These calculated values have been blurred a little, so none is exact.

Note on the Sb-for-Si substitution in layer 3 of a-Ti$_{0.50}$(Si,Ge)0.50/Si$_{0.5}$Ge$_{0.5}$ interface sample 7 (site 1, NN: 3 Ge + 1 Si): E$_{seg}$ (bulk → site) with approximate HSE06 + SOC is -0.63 eV.
Here the E$_{seg}$ (bulk → site) for Sb at film void site 1 (neighbors Hf ×5, Si ×5) in a-Hf$_{0.50}$Si$_{0.50}$/Si contact stack sample #2 is given by approximate HSE06 + SOC as about -0.1 eV.
As for As for Si in plane 2 (site 1, with 3 Ge and 1 Si as neighbours) at a contact of amorphous Ni0.50(Si,Ge)0.50 on Si0.5Ge0.5, sample 4, the E$_{seg}$ (bulk → site) with approximate HSE06 + SOC comes out at about -1.4 eV.
What does approximate r²SCAN (VASP, relaxed) give for the E$_{seg}$ (bulk → site) of C in a void on the film side of the a-Ti$_{0.50}$(Si,Ge)0.50/Si$_{0.5}$Ge$_{0.5}$ interface (sample 4, site 3, coordinated to 1 Ti and 2 Ge)? -1.13 eV.
Density functional theory with approximate r²SCAN (VASP, unrelaxed, k points: 4, spin orbit: False) puts the E$_{seg}$ (bulk → site) for the Sb-on-Si defect in atomic layer 4 (site 3, next to 4 Si atoms) of the Si/amorphous Ni$_{0.50}$Si$_{0.50}$ junction, sample 4 at -0.5 eV.
The table lists the approximate r²SCAN (VASP, unrelaxed, cells: 2) E$_{seg}$ (bulk → site) for P for Si in plane 4 (site 7, with 4 Si as neighbours) at a contact of amorphous Ti0.50Si0.50 on Si, wide sample 5 as about -0.64 eV.
Here the E$_{seg}$ (bulk → site) for Sb for Si in plane 3 (site 2, with 1 Ge and 3 Si as neighbours) at a contact of amorphous Ti0.33(Si,Ge)0.67 on Si0.5Ge0.5, sample 4 is given by approximate r²SCAN (VASP, relaxed) as -0.28 eV.
Estimated E$_{seg}$ (bulk → site) for the B-on-Si defect in atomic layer 2 (site 1, next to 4 Si atoms) of the Si/amorphous Ni$_{0.50}$Si$_{0.50}$ junction, sample 1 (approximate r²SCAN (VASP, relaxed)): about -0.57 eV.
